Estimated by a model fitted to DFT

Formula & Method & Remark & Interface separation energy [J/m²] \\
\hline
Cmcm YGe3(010) on F-43m CdTe(110) & ML-r2SCAN+rVV10 & this method failed a lab check: work of separation & 1.28 \\
cubic CoGa (110)/orthorhombic SrHfO3 (001) interface & ML-r2SCAN+rVV10 & this method failed a lab check: work of separation & 1.32 \\
Cmcm HfSi2(001) on Pm-3m Cu3Au(100) & ML-r2SCAN+rVV10 & - & 3.37 \\
1T-PtTe2 (0001)/orthorhombic YAlO3 (110) interface & ML-r2SCAN+rVV10 & this method failed a lab check: work of separation & 0.38 \\
P4132 Ta3Al2C(110) on Pm-3m Ti3AlN(110) & ML-r2SCAN+rVV10 & - & 4.59 \\
B2 TmTl (110)/B2 NdHg (100) interface & ML-r2SCAN+rVV10 & - & 1.93 \\
tetragonal Sn (100)/hexagonal Ru (10-11) interface & ML-r2SCAN+rVV10 & - & 3.38 \\
cubic Fe3O4 (100)/cubic PbS (110) interface & ML-r2SCAN+rVV10 & this method failed a lab check: work of separation & 0.78 \\
P63/mmc Ru(10-10) on P4/mbm Ta3B2(111) & ML-r2SCAN+rVV10 & - & 6.27 \\
cubic Nb3Pt (100)/tetragonal NbPd3 (001) interface & ML-r2SCAN+rVV10 & - & 4.73 \\
B1 MgO (100)/emplectite BiCuS2 (001) interface & ML-r2SCAN+rVV10 & - & 0.45 \\
CrB-type NiB (111)/tetragonal SnO2 (100) interface & ML-r2SCAN+rVV10 & this method failed a lab check: work of separation & 1.53 \\
fcc Cu (111)/cubic SrN2O6 (111) interface & ML-r2SCAN+rVV10 & this method failed a lab check: work of separation & 0.46 \\
anti-ThCr2Si2-type Gd2BiO2 (103)/rhombohedral Ba3Nb2O8 (01-12) interface & ML-r2SCAN+rVV10 & this method failed a lab check: work of separation & 1.12 \\
Cmcm TiSi2(010) on Fm-3m Al(111) & ML-r2SCAN+rVV10 & - & 2.93 \\
R-3m Pt2Te3(0001) on P63/mmc AuSn(0001) & ML-r2SCAN+rVV10 & - & 0.92 \\